Output of a DFT surrogate (not calculations).

| compound | symmetry | case | theory | remark | result |
|---|---|---|---|---|---|
| hexagonal Sc3Cu4Si2 | P-62m | - | ML-DFT-r2SCAN | - | shear modulus 65 GPa |
| face-centered cubic Pd | - | dilute-limit Au incorporation | ML-DFT-r2SCAN | - | heat of solution from its element -0.13 eV |
| strontium in copper at 400 K | - | - | ML-DFT-r2SCAN | - | free energy of segregation to grain boundaries -2.00 eV |
| amorphous 46Sc2O3–27Al2O3–27Ta2O5 (mol%) | - | - | ML-DFT-r2SCAN | a learned potential made the glass | estimated gap with tail states 3.93 eV |
| monoclinic Fe4Ru8AlP3 | P2/m | - | ML-DFT-r2SCAN | - | plasma frequency 2.99 eV |
| Fe8Ta | I4/mmm | (210) surface | ML-DFT-r2SCAN | - | surface energy 2.67 J/m² |
| monoclinic RbCoUS3 | C2 | Ga replacing U | an ML model of the study of a defect (r2SCAN+rVV10, against HSE06's band edges) | further charges may be stable | defect's formation energy in mid-gap, under the growth that favours it 1.12 eV |
| cubic Zr6In2N(100) | Fm-3m | - | ML-DFT-r2SCAN | - | work function 3.65 eV |
| a-As30Se70 | - | - | ML-DFT-HSE06 | a learned potential made the glass | estimated gap without tail states 2.17 eV |
| InP (110) with a MoIr overlayer | - | - | ML-r2SCAN with HSE06 band edges | this method failed a lab check | electron barrier 0.28 eV |
| monoclinic BaTiNb2O8 | C2/m | - | ML-DFT-r2SCAN | - | mean electron mass 1.69 electron masses |
| rhombohedral BaHfP2 | R-3m | - | ML-DFT-HSE06 | - | estimated band gap 0.00 eV |
| sinoite (Si2ON2) | - | S replacing N, optimal growth conditions for forming the defect | ML-r2SCAN with HSE06 band edges | further charges may be stable | formation energy with Fermi level in mid gap 2.66 eV |
| WMoTe2Se2 | P-6m2 | (10-13) surface, from the bulk band edges | ML-DFT-HSE06 | - | ionization potential 5.10 eV |
| Ti3Th7O20 | Cmmm | (100) surface | ML-DFT-r2SCAN | - | adsorption energy of H by r2SCAN 0.05 eV |
| P6/mmm TaB2(10-12) on Fm-3m Na2S(111) | - | - | ML-r2SCAN+rVV10 with HSE06 band edges | this method failed a lab check | electron barrier 0.28 eV |
| La2PdSi2 | C2/m | - | ML-DFT-r2SCAN | - | estimated band gap 0.00 eV |
| face-centered cubic Au | - | dilute-limit Ge incorporation | ML-DFT-r2SCAN | - | heat of solution from its element 0.65 eV |
| AlN (10-10) with an Er overlayer | - | - | ML-DFT-r2SCAN | - | interface energy 0.31 J/m² |
| Al0.9375Ga0.0625P0.75Sb0.25/Zn0.1875Cd0.8125S heterostructure on a (001) GaAs substrate | - | - | ML-HSE06+SOC | this method failed a lab check | electron barrier from the first layer into the second -0.56 eV |
| trigonal Ta2N | P-3m1 | - | ML-DFT-r2SCAN | - | mean linear thermal expansion at 300 K 5.4 ppm/K |
| trigonal AgYSe2 | P-3m1 | Se self-interstitial | ML-DFT-HSE06 | further charges may be stable | transition level above valence band (+1/0) 0.14 eV |
| a-Zr23Te50Se27 | - | - | ML-r2SCAN+rVV10 | a learned potential made the glass | formation energy -0.55 eV/atom |
| triclinic AlScO4 | P-1 | neutral O vacancy, O-rich | ML-r2SCAN+U | - | defect formation energy 1.15 eV |
| Fm-3m GeTe(111) on P63mc ZnO(0001)B, fit 2 | - | - | ML-r2SCAN+rVV10 | this method failed a lab check | work of separation 1.22 J/m² |
| amorphous 55.8Ta2O5–21.2Al2O3–23SrO (mol%) | - | - | ML-DFT-r2SCAN | a learned potential made the glass | static dielectric constant 14.5 |
| triclinic Tl17Ru6VO36 | P1 | - | ML-DFT-r2SCAN | - | energy of formation -0.99 eV per atom |
| fluorite-structured PbF2 (110)/Cu (111) interface | - | - | ML-r2SCAN+rVV10 with HSE06 band edges | - | electron barrier 2.46 eV |
| monoclinic ZrTiO3 | Cc | - | ML-r2SCAN+U | - | estimated band gap 0.79 eV |
| CdZnTe2 | R3m | N on Te's site | ML-r2SCAN+rVV10 with HSE06 band edges | further charges may be stable | transition level above valence band (0/-1) 0.06 eV |
| orthorhombic Cs2LiTaO4 | Cmc2_1 | at 300 kelvin | ML-DFT-r2SCAN | - | isotopically pure lattice thermal conductivity 0.78 W/(m K) |
| Ba0.5Pb0.5HfO3/SrHf0.5Sn0.5O3 on SrSnO3(001) | - | - | an ML model of a dielectric-dependent hybrid+SOC | this method failed a lab check | hole barrier from the first layer into the second 1.12 eV |